amorphous Mn54P21Na18Hf7 oxide | ML-r²SCAN (remark: a learned potential made the glass) | total dielectric constant (electronic + ionic) 10.6
amorphous Ti65La19Ta16 oxide | ML-r²SCAN (remark: a learned potential made the glass) | total dielectric constant (electronic + ionic) 27.7
amorphous Ta56B44 oxide | ML-r²SCAN (remark: a learned potential made the glass) | total dielectric constant (electronic + ionic) 11.7
Ga0.46Sn0.23Zn0.19Al0.12O1.52 glass | ML-r²SCAN (remark: a learned potential made the glass) | total dielectric constant (electronic + ionic) 12.3